{"compound": "Mg2NiMoO6", "space_group": "Fm-3m", "system": "neutral O vacancy, O-rich", "method": "ML-r2SCAN+U", "ΔE_f [eV]": 3.8}
{"compound": "tetragonal Zr-Zn compound Zr2Zn", "space_group": "#139", "system": "neutral Zn vacancy (V_Zn), Zn-rich", "method": "ML-DFT (r2SCAN)", "ΔE_f [eV]": 1.7}
{"compound": "Sr3Al2O6", "space_group": "I4/mmm", "system": "neutral O vacancy, O-rich", "method": "ML-DFT (r2SCAN)", "ΔE_f [eV]": 6.3}
{"compound": "orthorhombic nickel germanide (Ni7Ge4)", "space_group": "#63", "system": "neutral Ge vacancy (V_Ge), Ge-rich", "method": "ML-DFT (r2SCAN)", "ΔE_f [eV]": 1.5}
{"compound": "orthorhombic Sr-Ca-Ag-Pd compound SrCaAgPd", "space_group": "#71", "system": "neutral Sr vacancy (V_Sr), Sr-rich", "method": "ML-DFT (r2SCAN)", "ΔE_f [eV]": 2.1}
{"compound": "Zr4MgGa5", "space_group": "P4/mmm", "system": "neutral Ga vacancy, Ga-rich", "method": "ML-DFT (r2SCAN)", "ΔE_f [eV]": 1.4}
{"compound": "tetragonal silver scandium oxide (Ag8Sc8O27)", "space_group": "#115", "system": "neutral O vacancy (V_O), O-rich", "method": "ML-r2SCAN+U", "ΔE_f [eV]": -0.3}
{"compound": "orthorhombic magnesium nickel zirconium oxide (MgNiZrO4)", "space_group": "#62", "system": "neutral O vacancy (V_O), O-rich", "method": "ML-DFT (r2SCAN)", "ΔE_f [eV]": 5.7}
{"compound": "orthorhombic silver ruthenium bromide (Ag3RuBr8)", "space_group": "#21", "system": "neutral Br vacancy (V_Br), Br-rich", "method": "ML-r2SCAN+rVV10", "ΔE_f [eV]": 1.0}
{"compound": "Ba2NiTeO6", "space_group": "P21/c", "system": "neutral Te vacancy, Te-rich", "method": "ML-r2SCAN+U", "ΔE_f [eV]": 10.3}
{"compound": "orthorhombic CsLa2CuSSe3", "space_group": "#63", "system": "neutral S vacancy (V_S), S-rich", "method": "ML-r2SCAN+rVV10", "ΔE_f [eV]": 4.8}
{"compound": "tetragonal palladium strontium selenide (PdSrSe2)", "space_group": "#122", "system": "neutral Sr vacancy (V_Sr), Sr-rich", "method": "ML-DFT (r2SCAN)", "ΔE_f [eV]": 5.4}
{"compound": "CaAg11Au", "space_group": "C2/m", "system": "neutral Ca vacancy, Ca-rich", "method": "ML-DFT (r2SCAN)", "ΔE_f [eV]": 3.0}
{"compound": "orthorhombic Er2SiO4S", "space_group": "#64", "system": "neutral O vacancy (V_O), O-rich", "method": "ML-DFT (r2SCAN)", "ΔE_f [eV]": 6.2}
{"compound": "tetragonal gadolinium molybdenum oxide (Gd2MoO6)", "space_group": "#142", "system": "neutral Gd vacancy (V_Gd), Gd-rich", "method": "ML-DFT (r2SCAN)", "ΔE_f [eV]": 12.8}
{"compound": "monoclinic NaBTeO5", "space_group": "#15", "system": "neutral O vacancy (V_O), O-rich", "method": "ML-DFT (r2SCAN)", "ΔE_f [eV]": 2.1}
{"compound": "rhombohedral barium indium nitride (Ba6In5N)", "space_group": "#167", "system": "neutral N vacancy (V_N), N-rich", "method": "ML-DFT (r2SCAN)", "ΔE_f [eV]": 1.9}
{"compound": "Sr2BeSeO6", "space_group": "P21/c", "system": "neutral Se vacancy, Se-rich", "method": "ML-DFT (r2SCAN)", "ΔE_f [eV]": 8.4}
{"compound": "FeAg3Zn12", "space_group": "P4/mmm", "system": "neutral Ag vacancy, Ag-rich", "method": "ML-DFT (r2SCAN)", "ΔE_f [eV]": 0.3}
{"compound": "monoclinic Cu2BeGeS2Se2", "space_group": "#5", "system": "neutral S vacancy (V_S), S-rich", "method": "ML-DFT (r2SCAN)", "ΔE_f [eV]": 2.2}
{"compound": "Mo2PdH3", "space_group": "Pmm2", "system": "neutral Pd vacancy, Pd-rich", "method": "ML-DFT (r2SCAN)", "ΔE_f [eV]": 1.4}
{"compound": "monoclinic barium strontium vanadium sulfide (BaSrVS4)", "space_group": "#11", "system": "neutral S vacancy (Vac_S), S-rich", "method": "ML-r2SCAN+rVV10", "ΔE_f [eV]": 3.0}
{"compound": "monoclinic Sr2Ca2Cr7Fe7O36", "space_group": "#13", "system": "neutral O vacancy (V_O), O-rich", "method": "ML-DFT (r2SCAN)", "ΔE_f [eV]": 0.8}
{"compound": "orthorhombic cobalt bismuth nitride (CoBiN)", "space_group": "#49", "system": "neutral N vacancy (V_N), N-rich", "method": "ML-r2SCAN+rVV10", "ΔE_f [eV]": 1.5}
{"compound": "CuS", "space_group": "P42/m", "system": "neutral S vacancy, S-rich", "method": "ML-DFT (r2SCAN)", "ΔE_f [eV]": 1.9}
{"compound": "orthorhombic rubidium mercury telluride (RbHgTe2)", "space_group": "#62", "system": "neutral Te vacancy (V_Te), Te-rich", "method": "ML-DFT (r2SCAN)", "ΔE_f [eV]": 0.6}
{"compound": "rhombohedral Mn5Ge2Pb3O15", "space_group": "#160", "system": "neutral Pb vacancy (V_Pb), Pb-rich", "method": "ML-r2SCAN+U", "ΔE_f [eV]": 3.2}
{"compound": "rhombohedral strontium molybdenum oxide (Sr3MoO6)", "space_group": "#148", "system": "neutral O vacancy (V_O), O-rich", "method": "ML-DFT (r2SCAN)", "ΔE_f [eV]": 5.1}
{"compound": "monoclinic K2SiO3", "space_group": "#14", "system": "neutral K vacancy (V_K), K-rich", "method": "ML-DFT (r2SCAN)", "ΔE_f [eV]": 4.5}
{"compound": "BaGa2SiS6", "space_group": "P3", "system": "neutral S vacancy, S-rich", "method": "ML-DFT (r2SCAN)", "ΔE_f [eV]": 2.1}
{"compound": "cubic Pr-Ti-Al compound PrTi2Al20", "space_group": "#227", "system": "neutral Ti vacancy (V_Ti), Ti-rich", "method": "ML-DFT (r2SCAN)", "ΔE_f [eV]": 2.6}
{"compound": "hexagonal lithium aluminum boride (LiAl3B8)", "space_group": "#191", "system": "neutral Li vacancy (V_Li), Li-rich", "method": "ML-DFT (r2SCAN)", "ΔE_f [eV]": 1.2}